Na2LiDyS3 (R3, rhombohedral) | ML-TASK (remark: 4f levels left out) | estimated band gap: 4.25 eV
C12H8O2S (P21, monoclinic), (1 1 0)-oriented surface | ML-r2SCAN+rVV10 | surface energy: 0.11 J/m²
Zr3Au/β-Ga2O3(001) Schottky junction | ML-r2SCAN with HSE06 band edges (remark: this method failed a lab check) | electron barrier: -0.09 eV
LaNi2PN4 (P3121) | ML-HSE | formation energy: -0.71 eV per atom
LuHg8P15 (P1, triclinic) | ML-HSE | estimated band gap: 0.52 eV
Sr6Fe5 (P-31m, trigonal), (11-21)-oriented surface | ML-LDA | work function: 2.79 eV
tetragonal Nb4N5(100)/cubic ZnS(100) stack | ML-r2SCAN+rVV10 (remark: this method failed a lab check) | work of separation: 1.34 J/m²
Ga42Se10Te28S20 glass | ML-r²SCAN (remark: a learned potential made the glass) | static dielectric constant: 13.6
ZrMnRhIr (F-43m, cubic) | ML-r²SCAN | shear modulus: 68 GPa
Y4AuPt5 (C2/m, monoclinic) | ML-r²SCAN | plasma frequency: 3.53 eV
amorphous As66La34 oxide | ML-r²SCAN (remark: a learned potential made the glass) | formation energy: -2.46 eV/atom
α-BaCu2S2(001)/cubic InP(100) stack, fit 2 | ML-r2SCAN+rVV10 (remark: this method failed a lab check) | work of separation: 1.63 J/m²